Machine-learning estimates, not calculations

cubic Rb2O (111) with a 4H SiC (0001)A overlayer by ML-r²SCAN+rVV10 -> separation work 0.57 J/m²
trigonal Co2AlSi2 (01-11) with a tetragonal Pd4S (001) overlayer by ML-r²SCAN+rVV10 -> separation work 3.79 J/m²
cubic V3Ge (100) with a rhombohedral LiPb (10-11) overlayer by ML-r²SCAN+rVV10 -> separation work 2.1 J/m²
cubic Al (100) with an orthorhombic Cu3Al (001) overlayer by ML-r²SCAN+rVV10 -> separation work 2.68 J/m²
tetragonal Cu2HgSiTe4 (103) with a cubic Ag (110) overlayer by ML-r²SCAN+rVV10 (remark: this method failed a lab check: work of separation) -> separation work 1.16 J/m²
tetragonal AlGaAs2 (112) [zincblende (110)] with a cubic Co2FeSi (100) overlayer by ML-r²SCAN+rVV10 (remark: this method failed a lab check: work of separation) -> separation work 2.18 J/m²
Cu(001) on TaSi2(10−11) (C40 structure) by ML-r²SCAN+rVV10 (remark: this method has passed no lab check, and failed one on pairs that react) -> ideal work of separation (W_sep) 3.18 J/m²
orthorhombic BiVO4 (001) with a rhombohedral PdCoO2 (01-12) overlayer by ML-r²SCAN+rVV10 (remark: this method failed a lab check: work of separation) -> separation work 0.99 J/m²
tetragonal SrMoO4 (101) with an orthorhombic BaPdS2 (010) overlayer by ML-r²SCAN+rVV10 -> separation work 0.89 J/m²
Ga (010) bonded to C (001) (diamond type) by ML-r²SCAN+rVV10 (remark: this method failed its lab check) -> ideal work of separation (W_sep) 2.34 J/m²
tetragonal BaNb4O6 (001) with an orthorhombic ZrSi (010) overlayer by ML-r²SCAN+rVV10 -> separation work 1.11 J/m²
P63mc Ru7B3(0001) on C2221 Y3TaO7(110) by ML-r²SCAN+rVV10 (remark: this method failed a lab check: work of separation) -> separation work 2.35 J/m²